{"compound": "OTh3", "space_group": "No. 166", "method": "ML-DFT (PBEsol)", "predicted band gap [eV]": 0.0}